Surrogate-model predictions

estimated HSE06 run on ZrO2 in P21/c, Ba migration by the vacancy mechanism, monoclinic, on Zr's site, paired with a vacancy of Zr, charge -6 finished: migration barrier = 2.86 eV
ML-estimated r2SCAN run on CaF2 in Fm-3m, Hf migration by the interstitial mechanism, fluorite-type, charge +1 finished: hopping barrier for long-range diffusion = 1.92 eV
ML-estimated r2SCAN run on Ga2O3, interstitially diffusing Ta in the +2 charge state, β-phase finished: long-range migration barrier = 1.22 eV
ML-predicted HSE06 run on monoclinic HfO2, Cd_int [+2] finished: migration barrier = 2.58 eV
surrogate HSE06 run on ZnTe in F-43m, C migration by the interstitial mechanism, zinc-blende, charge -2 finished: migration enthalpy = 0.95 eV
estimated HSE06 run on SiC in P63mc, Mn migration by the interstitial mechanism, 4H, charge +1 finished: long-range migration barrier = 3.36 eV
ML-estimated r2SCAN run on α-Al2O3, Li_Al–V_Al complex carrying total charge -5 finished: kinetic barrier to long-range diffusion = 2.2 eV